Surrogate-model predictions

Crystal & Method & Remark & Interfacial work of separation [J m-2] \\
\hline
Fd-3m LaNi2(111) on Fd-3m YIr2(111) & ML-predicted r2SCAN+rVV10 & - & 4.33 \\
VN(100) (Fm-3m) on top of FeCo(110) (Pm-3m) & ML-predicted r2SCAN+rVV10 & - & 3.11 \\
ScNiSb(110) (F-43m) on top of CuGaS2(110) (I-42d) & ML-predicted r2SCAN+rVV10 & - & 1.36 \\
Mo2C(101) (Pbcn) on top of HfH2(101) (I4/mmm) & ML-predicted r2SCAN+rVV10 & - & 3.22 \\
Ta2Ni(110) (I4/mcm) on top of RbPrSe2(10-11) (R-3m) & ML-predicted r2SCAN+rVV10 & this method failed a lab check: work of separation & 1.45 \\
TaRu(111) (P4/mmm) on top of GaP(100) (F-43m) & ML-predicted r2SCAN+rVV10 & this method failed a lab check: work of separation & 3.59 \\
Ba2ZnSb2(011) (Ibam) on top of Ba2NF(0001) (R-3m) & ML-predicted r2SCAN+rVV10 & - & 0.75 \\
Ti3AlC(110) (Pm-3m) on top of HfO2(110) (Pca2_1) & ML-predicted r2SCAN+rVV10 & this method failed a lab check: work of separation & 2.97 \\
Ge3N4(10-10) (P31c) on top of LaCuOS(001) (P4/nmm) & ML-predicted r2SCAN+rVV10 & - & 2.12 \\
NdCd(110) (Pm-3m) on top of Ir2P(111) (Fm-3m) & ML-predicted r2SCAN+rVV10 & - & 3.29 \\
YSi2(001) (I4_1/amd) on top of Mn3Ga(001) (I4/mmm) & ML-predicted r2SCAN+rVV10 & - & 3.77 \\
NdB6(111) (Pm-3m) on top of Pt2Ge(11-21) (P-62m) & ML-predicted r2SCAN+rVV10 & - & 2.29 \\
LaPb3(111) (Pm-3m) on top of K3Sb(0001) (P6_3/mmc) & ML-predicted r2SCAN+rVV10 & this method failed a lab check: work of separation & 0.43 \\
GaF3(10-14) (R-3c) on top of Cu3TaTe4(110) (P-43m) & ML-predicted r2SCAN+rVV10 & - & 0.67 \\
Pm-3m TiIr3(110) on Pnma SnS(100) & ML-predicted r2SCAN+rVV10 & this method failed a lab check: work of separation & 2.67 \\
P21/c Co2Al9(101) on Pnma CuSbS2(001) & ML-predicted r2SCAN+rVV10 & this method failed a lab check: work of separation & 1.66 \\
InN(10-10) (P6_3mc) on top of NaCl(100) (Fm-3m) & ML-predicted r2SCAN+rVV10 & - & 0.48 \\
Hf2Si(211) (I4/mcm) on top of CaZn2P2(0001) (P-3m1) & ML-predicted r2SCAN+rVV10 & this method failed a lab check: work of separation & 1.94 \\
Na(110) on Zr-ended SrZrO3(101) (orthorhombic perovskite structure) & ML-predicted r2SCAN+rVV10 & this method failed a lab check: a work of adhesion's change between two substrates & 0.72 \\
Fm-3m Al(110) on I4/mmm Y2BiO2(101) & ML-predicted r2SCAN+rVV10 & - & 1.22 \\
Fm-3m Cu(100) on P2/c ScNbO4(010) & ML-predicted r2SCAN+rVV10 & this method failed a lab check: work of separation & 1 \\
P63/mmc Ti(0001) on R-3m PdCoO2(0001) & ML-predicted r2SCAN+rVV10 & - & 7.82 \\
Pm-3m HfRu(100) on I41/amd Sn(101) & ML-predicted r2SCAN+rVV10 & - & 3.69 \\
Pd(100) (Fm-3m) on top of Nb3Te(100) (Pm-3n) & ML-predicted r2SCAN+rVV10 & - & 4.36 \\
Hf3Te2(001) (I4/mmm) on top of BaMoO3(100) (Pm-3m) & ML-predicted r2SCAN+rVV10 & - & 0.75 \\
Ta2Si(112) (I4/mcm) on top of ZrB12(111) (Fm-3m) & ML-predicted r2SCAN+rVV10 & - & 5.22 \\
Ni(111) (Fm-3m) on top of BaAl2O4(0001) (P6_322) & ML-predicted r2SCAN+rVV10 & this method failed a lab check: work of separation & 1.2 \\
Si2CN4(100) (Aea2) on top of RbAlF4(001) (P4/mbm) & ML-predicted r2SCAN+rVV10 & - & 0.15 \\
TiN(001)/anti-rutile-type Ti2N(111) stack & ML-predicted r2SCAN+rVV10 & this method has passed no lab check, and failed one on pairs that react & 2.48 \\
LiTaO3(11-20) (R3c) on top of Si3N4(11-20) (P6_3/m) & ML-predicted r2SCAN+rVV10 & - & 2.17 \\
C(100) (Fd-3m) on top of SiS2(010) (Ibam) & ML-predicted r2SCAN+rVV10 & - & 1.51 \\
NbSe2(0001) (P6_3/mmc) on top of SrSb2O6(11-20) (P-31m) & ML-predicted r2SCAN+rVV10 & this method failed a lab check: work of separation & 0.33 \\